ML-r2SCAN+rVV10 predicts that the (101) surface of Br3H3NSc (#2) (from the bulk band edges) has an ionisation energy of 7.08 eV.
ML-DFT (r2SCAN) gives La4Ni3Pd (Pmm2) an elastic shear modulus of 13.2 GPa.
ML-r2SCAN+U and HSE06 gives C6H6N4O2 (#2) a low-frequency dielectric constant of 4.26.
ML-r2SCAN and HSE06 predicts that BaN7Si4Yb (#143) has a high-frequency dielectric constant ε∞ of 4.64.
ML-DFT (r2SCAN) gives F6InK2Na (#225) a clamped-ion permittivity ε∞ computed with the r2SCAN functional of 1.99.
ML-DFT (r2SCAN) gives K2LiP2Y (#72) a high-frequency dielectric constant ε∞ of 5.31.
ML-DFT (r2SCAN) predicts that Ga2MgPd3 (#194) has an estimated bandgap energy of 0.00 eV.
ML-DFT (r2SCAN) gives ClHO4Pt2 (#26) (remark: without LO-TO splitting) a highest phonon wavenumber at q = 0 (without LO–TO splitting) of 2931 1/cm.